# ML estimates for known or invented materials (not first-principles results)

With ML-DFT-r2SCAN, we obtain for GeW2 [Fd-3m] a vibrational free energy at 600 K of -151 meV/atom.